Calculated results with some random noise added

Calculations on a pair made of a substitutional Mo impurity at the In site and a substitutional N impurity at the O site in bixbyite In₂O₃ [Ia3̄, cubic] with approximate HSE06 yield a pairing energy for Fermi energy at mid-gap (positive means attraction) of 1.36 eV.
Calculations on Al on Ti's site next to Ga on Ti's site in rutile TiO2 [P42/mnm] with approximate HSE06 (remark: sensitive to the host's soft mode) yield a pairing energy for Al_Ti⁻ + Ga_Ti⁻ -> (Al_Ti-Ga_Ti)²⁻ (positive means attraction) of 0.18 eV.
With approximate HSE06, we obtain for a pair made of antisite Ga on the Zn sublattice and antisite Ga on the Zn sublattice in ZnGaInO₄ [P2/m, monoclinic] (ordered alloy) a pairing energy for neutral pair from neutral constituents (positive means attraction) of -0.83 eV.
With approximate HSE06, we obtain for a pair made of a substitutional Ag impurity at the Zn site and a vacant O site in ZnO a pairing energy for Fermi energy at the conduction band edge (positive means attraction) of 1.57 eV.
Calculations on a pair made of a substitutional Al impurity at the Hf site and a substitutional Mg impurity at the Hf site in monoclinic HfO₂ with approximate HSE06 yield a pairing energy for Al_Hf⁻ + Mg_Hf²⁻ -> (Al_Hf-Mg_Hf)³⁻ (positive means attraction) of -0.06 eV.
Calculations on a pair made of a substitutional Ge impurity at the Si site and a vacant Si site in β-Si₃N₄ [P6₃/m, hexagonal] with approximate HSE06 (remark: Ge_Si–v_Si can rearrange into a lower defect; v_Si can rearrange into a lower defect) yield a pairing energy for Fermi energy at the valence band edge (positive means attraction) of 0.12 eV.
Calculations on a pair made of a substitutional Al impurity at the Si site and a substitutional B impurity at the Si site in sinoite (Si₂N₂O) with approximate HSE06 yield a pairing energy for Al_Si⁻ + B_Si⁻ -> (Al_Si-B_Si)²⁻ (positive means attraction) of -0.7 eV.
With approximate HSE06, we obtain for a pair made of a vacant O site and a vacant O site in wurtzite BeO [P6₃mc, hexagonal] (remark: v_O–v_O(+4) may not be converged) a pairing energy for Va_O²⁺ + Va_O²⁺ -> (Va_O-Va_O)⁴⁺ (positive means attraction) of -2.2 eV.
With approximate HSE06, we obtain for a pair made of substitutional Al and substitutional Se in Si a pairing energy for neutral pair from neutral constituents (positive means attraction) of 1.59 eV.
With approximate HSE06, we obtain for Al on Zr's site next to La on Hf's site in HfZrO4 [Pc] (an ordered alloy) (remark: the host may rearrange around Al_Zr–La_Hf(0)) a pairing energy for Al_Zr⁰ + La_Hf⁰ -> (Al_Zr-La_Hf)⁰ (positive means attraction) of 1.44 eV.
Calculations on a pair made of antisite As on the Ga sublattice and a substitutional C impurity at the As site in GaAs with approximate HSE06 yield a pairing energy for Fermi energy at mid-gap (positive means attraction) of 0.31 eV.
With approximate HSE06, we obtain for a pair made of a substitutional Al impurity at the Mg site and a vacant O site in MgO a pairing energy for Al_Mg⁺ + Va_O²⁺ -> (Al_Mg-Va_O)³⁺ (positive means attraction) of -1.01 eV.
Calculations on a pair made of a substitutional Mg impurity at the Zr site and a substitutional Sr impurity at the Zr site in baddeleyite (ZrO₂) with approximate HSE06 (remark: the host may rearrange around Mg_Zr–Sr_Zr(0); the host may rearrange around Sr_Zr(0)) yield a pairing energy for neutral pair from neutral constituents (positive means attraction) of 0.66 eV.
Calculations on a pair made of a substitutional P impurity at the Te site and an interstitial H atom in CdTe with approximate HSE06 yield a pairing energy for Fermi energy at mid-gap (positive means attraction) of 1.39 eV.
With approximate HSE06, we obtain for As on C's site next to P on C's site in C [Fd-3m] (remark: As_C–P_C(-2) has rearranged away from the named sites; the host may rearrange around As_C–P_C(-2)) a pairing energy for As_C⁰ + P_C⁰ + 2 e⁻ -> (As_C-P_C)²⁻ (positive means attraction) of 3.04 eV.
Calculations on a pair made of a substitutional C impurity at the Si site and a substitutional Mg impurity at the Si site in quartz (SiO₂) [P3₂21, trigonal] with approximate HSE06 (remark: C_Si–Mg_Si can rearrange into a lower defect) yield a pairing energy for C_Si⁰ + Mg_Si⁻ -> (C_Si-Mg_Si)⁻ (positive means attraction) of 1.46 eV.
Calculations on a pair made of a substitutional Al impurity at the Y site and a substitutional N impurity at the O site in cubic Y₂O₃ with approximate HSE06 yield a pairing energy for Al_Y⁰ + N_O⁴⁺ -> (Al_Y-N_O)⁴⁺ (positive means attraction) of 2.15 eV.
Calculations on a pair made of a substitutional F impurity at the O site and a vacant La site in rhombohedral AlLaO₃ [R3̄c, rhombohedral] with approximate HSE06 yield a pairing energy for neutral pair from neutral constituents (positive means attraction) of 5.43 eV.
With approximate HSE06, we obtain for a pair made of a substitutional Zr impurity at the Al site and an interstitial H atom in sapphire (Al₂O₃) a pairing energy for Zr_Al⁰ + Hᵢ⁻ -> (Zr_Al-Hᵢ)⁻ (positive means attraction) of 1.49 eV.
With approximate HSE06, we obtain for Al on Sn's site next to Ga on Sn's site in rutile SnO2 [P42/mnm] (remark: the host may rearrange around Al_Sn–Ga_Sn(+1); a lower state of Al_Sn–Ga_Sn(+1) may be missing) a pairing energy for Al_Sn⁰ + Ga_Sn⁺ -> (Al_Sn-Ga_Sn)⁺ (positive means attraction) of 0.68 eV.
Calculations on a pair made of antisite P on the In sublattice and antisite P on the In sublattice in InP with approximate HSE06 yield a pairing energy for neutral pair from neutral constituents (positive means attraction) of 0.6 eV.
Calculations on Zn on Ga's site next to interstitial H in zinc-blende GaP [F-43m] with approximate HSE06 yield a pairing energy for Fermi energy at mid-gap (positive means attraction) of 0.96 eV.
With approximate HSE06, we obtain for a pair made of a substitutional Y impurity at the Sn site and a vacant O site in tetragonal SnO (remark: Y_Sn–v_O(+1) has rearranged away from the named sites) a pairing energy for Y_Sn⁺ + Va_O⁰ -> (Y_Sn-Va_O)⁺ (positive means attraction) of 0.2 eV.
Calculations on a pair made of a substitutional Cl impurity at the C site and an interstitial N atom in 4H-SiC [P6₃mc, hexagonal] with approximate HSE06 (remark: N_i can rearrange into a lower defect) yield a pairing energy for Fermi energy at mid-gap (positive means attraction) of 1.31 eV.
With approximate HSE06, we obtain for a pair made of a substitutional O impurity at the F site and a vacant F site in CaF₂ [Fm3̄m, cubic] a pairing energy for Fermi energy at mid-gap (positive means attraction) of 0.27 eV.
Calculations on In on Ga's site next to Mn on Ga's site in wurtzite GaN [P63mc] with approximate HSE06 yield a pairing energy for neutral pair from neutral constituents (positive means attraction) of 0.46 eV.